# Properties predicted by machine learning (not calculations)

We ran ML-r²SCAN on amorphous Zr0.36Al0.28Hf0.28Sr0.08O1.043N0.491 (remark: a learned potential made the glass) and found that its static dielectric constant is 19.
We ran ML-r²SCAN on amorphous 62HfO2–26.6Ga2O3–11.4ZrO2 (mol%) (remark: a learned potential made the glass) and found that its static dielectric constant is 16.
When amorphous Ga38P10Ge6Se46 is calculated with ML-r²SCAN (remark: a learned potential made the glass), the static dielectric constant is 13.
We ran ML-r²SCAN on amorphous 51ZnO–37GeO2–12SiO2 (mol%) (remark: a learned potential made the glass) and found that its static dielectric constant is 10.
When amorphous 87TeO2–13TiO2 (mol%) is calculated with ML-r²SCAN (remark: a learned potential made the glass), the static dielectric constant is 24.
When amorphous Al0.65Y0.35O1.128N0.248 is calculated with ML-r²SCAN (remark: a learned potential made the glass), the static dielectric constant is 13.
We ran ML-r²SCAN on amorphous Sb20Nb15Se41S24 (remark: a learned potential made the glass) and found that its static dielectric constant is 21.
When amorphous Ga58Se42 is calculated with ML-r²SCAN (remark: a learned potential made the glass), the static dielectric constant is 15.
We ran ML-r²SCAN on amorphous 96.4SiO2–3.6Li2O (mol%) (remark: a learned potential made the glass) and found that its static dielectric constant is 4.1.
When amorphous Zn49Ti46W5 oxide is calculated with ML-r²SCAN (remark: a learned potential made the glass), the static dielectric constant is 22.
When amorphous Ge24S76 is calculated with ML-r²SCAN (remark: a learned potential made the glass), the static dielectric constant is 5.4.
When amorphous 40.8Ta2O5–29.6SrO–21.1ZrO2–8.5SiO2 (mol%) is calculated with ML-r²SCAN (remark: a learned potential made the glass), the static dielectric constant is 17.
When amorphous 70.1TiO2–24La2O3–5.8Nb2O5 (mol%) is calculated with ML-r²SCAN (remark: a learned potential made the glass), the static dielectric constant is 26.
When amorphous Hf43In37Zr20 oxide is calculated with ML-r²SCAN (remark: a learned potential made the glass), the static dielectric constant is 19.
When amorphous Ti10Si8Se82 is calculated with ML-r²SCAN (remark: a learned potential made the glass), the static dielectric constant is 9.
When amorphous 45.7Al2O3–42.5TiO2–11.8La2O3 (mol%) is calculated with ML-r²SCAN (remark: a learned potential made the glass), the static dielectric constant is 15.